# Values estimated by a neural network for possibly hypothetical materials (not first-principles results)

Formula  Space group  Theory  Estimated smallest direct band-gap energy E_g,dir [eV]
triclinic C₄H₆F₄Li₂N₂O₁₁Te₄  P1̄  ML-HSE06  4.59
monoclinic C₁₄H₁₆B₂PO₄  C2/m  ML-HSE06  4.46
monoclinic AlLiP₂S₆  C2/c  ML-HSE06  3.78
orthorhombic AsScSe₃  Pnma  ML-r²SCAN+rVV10  0.87
KCdAg3F6  P63/mmc  ML-r2SCAN  1.54
B32H28Ag2F2S2O4  P-1  ML-HSE06  4.57
CuTiO2(TeO3)  P212121  ML-r²SCAN+rVV10  1.31
monoclinic CdHgSe₂  P2₁/m  ML-HSE06  0.89
trigonal AsCsNaRb  P3̄m1  ML-r²SCAN+rVV10  0.59
orthorhombic Ce₂Li₂Rb₂S₃Te₃  Cmc2₁  ML-HSE06  1.48
tetragonal Ca₂Cl₂CoO₂  I4/mmm  ML-r²SCAN+U  3.20
yavapaiite-type GeO₈P₂Sr  C2/m  ML-HSE06  6.70